Surrogate-model predictions

estimated r²SCAN+rVV10 gives ZrPtGe(001) (Pnma) on an Ag₃AsS₃(112̄0) (R3c) substrate (remark: this method failed a lab check: work of separation) a work of separation of 1.79 J/m².
estimated r²SCAN+rVV10 predicts that I41/amd Mo2N(101) on P4/mmm TiAl(110) has a work of separation of 4.1 J/m².
estimated r²SCAN+rVV10 predicts that P42/mnm MoO2(100) on C2/m TaSb2(001) has a work of separation of 2.5 J/m².
estimated r²SCAN+rVV10 predicts that Pmmn TaNi3(100) on P42/mnm TaO2(100) has a work of separation of 2.59 J/m².
estimated r²SCAN+rVV10 gives Pm-3m PaIr3(100) on I41/a BaMoO4(101) (remark: this method failed a lab check: work of separation) a work of separation of 1.14 J/m².
estimated r²SCAN+rVV10 predicts that Ir(110) (Fm3̄m) on a C(0001) (P6₃/mmc) substrate has a work of separation of 0.85 J/m².
estimated r²SCAN+rVV10 predicts that a Pt(001) coating on V-ended 211 MAX-structured V₂AlC(0001) (remark: this method has passed no lab check, and failed one on pairs that react) has a work of separation of 6.11 J/m².
estimated r²SCAN+rVV10 predicts that PtSn(101̄1) (P6₃/mmc) on a ZrTe₂(0001) (P3̄m1) substrate has a work of separation of 0.96 J/m².